Please note that all values here are machine-learned estimates of the indicated method's results, not actual calculations or measurements. Some random noise has been added.

At the ML-r2SCAN level, the relaxed work of separation for the In(101)/V-ended VB2(0001) (aluminium diboride structure) interface with 1.29 ML of H (remark: not checked against measurements) is 0.5 J/m2.
We consider the Ag(111)-on-rutile-type IrO2(100) interface carrying C at an areal density of 4.2 nm^-2 (remark: not checked against measurements), for which the ML-r2SCAN work of separation (relaxed separated slabs minus the joined interface, per unit area, with the impurity on its preferred side) is 0.6 J/m2.
Q: What is the ML-r2SCAN segregation energy (negative when the best interface site is more stable than a site inside the semiconductor) for one P atom in place of a host Si atom at the junction of YB2 and Si(001) (remark: an idealized interface)? A: -1.71 eV.
The short answer is that the ML-r2SCAN dopant segregation energy for an interface between NbGe2 and Si(110) containing the C interstitial (remark: an idealized interface) is -2.4 eV.
The entry for an interstitial C atom at the buried interface of VSi2 (CrSi2 type)-covered Ge(111) (remark: an idealized interface) records the ML-r2SCAN minimum segregation energy (interface minus semiconductor interior, at the most favourable site) as -3.84 eV.
The value we adopt for the ML-HSE06 defect-pair binding energy of Zr substituting for Si and substitutional Fe side by side in silicon (remark: all defects neutral) is 1.7 eV.
When the N_Si substitutional defect at the interface of Si(110) with an overlayer of Er (remark: an idealized interface) is treated with ML-r2SCAN, the interface segregation energy (referenced to the dopant inside the semiconductor, negative if the best interface site attracts it) is -3.94 eV.
[ML-r2SCAN+rVV10] The interfacial work of separation (both surfaces relaxed, impurity retained by the one that binds it more strongly) for Mg(0001) in contact with YF3(010) (β-YF3 structure) across an interface containing C at an areal density of 8.1 nm^-2 (remark: this method failed a lab check: a work of adhesion's change between two substrates) is 0.5 J/m2.
The entry for a vacancy left by a missing As atom paired with vanadium at an interstitial site at nearest-neighbour distance in In0.5Ga0.5As, with In and Ga in alternate (001) planes (the real alloy is mostly random) records the ML-HSE06 binding energy (separated minus paired, all defects neutral) as 1.9 eV.
Turning to an interface holding 8.8e14 atoms/cm² of Al between In(101) and LaGaO3(120) (orthorhombic perovskite structure) (remark: this method failed a lab check: a work of adhesion's change between two substrates), the ML-r2SCAN+rVV10 relaxed work of separation (cost per unit area of detaching the film, with the impurity on the more favourable face) amounts to 1.2 J/m2.
What does ML-HSE06 give for the trapping energy (energy released when the neutral cluster binds one more neutral interstitial) of an interstitial Zn atom bound to a dopant-vacancy complex of composition Zn4V in germanium? about 3.1 eV.
